ML-r²SCAN+rVV10 gives In3Te3H6Rh6W2 (space group P3m1) a shear modulus of 38.6 GPa.

ML-r²SCAN+rVV10 gives lithium barium indium antimonide (LiBaInSb2) (space group I-4m2) a shear modulus of 19.6 GPa.

ML-DFT-r2SCAN predicts that Dy3Zr3IrSb2 (space group P-62m) has a shear modulus of 46.5 GPa.

ML-r²SCAN+rVV10 gives CoSi2Bi (space group P-3) a shear modulus of 32.3 GPa.